Estimates, from a fitted model

Columns: ML-estimated thermal conductivity [W/(m K)]; ML-estimated highest Γ-point phonon frequency [THz]
ZrNiPb: 7.4, 6.13
BiTe0.8S0.2: 0.55, 5.53
SnMg₂Ge₂ (P-3m1, No. 164): 22.8, 7.29
VNi₃Te₄: 4.96, 8.66
NdMg₂Sb₂: 3.78, 7.50
CoPH₇CFO₅: 1.61, 94.1
CuLaSCl₂: 0.83, 9.37
ScAsIr: 6.3, 8.69
Rb3Pb2F7: 0.82, 11.0
Pr₀.₀₃Yb₀.₉₇VS₄: 1.74, 13.3
Nd₃MnSb₅ (P6₃/mcm, No. 193): 6.0, 5.68
Tm2SnO5: 3.71, 22.1
TlYAs₂O₇: 2.15, 27.9
Ca₂GeS₄: 2.40, 12.6
Eu₃MgTe₄: 1.34, 5.17
AsFeSn: 6.7, 7.92
KCdP (P4/nmm, No. 129): 3.24, 7.56
HoGeTe (Pbca, No. 61): 9.4, 6.05
TlAgAs₆S₁₀: 0.74, 12.0
BrF: 1.32, 14.5
Cs2SeS3: 0.57, 13.8
Ta₂CuS₆: 4.94, 12.7
BaSeI6: 0.434, 5.70
RbAg₅Te₃: 0.193, 4.95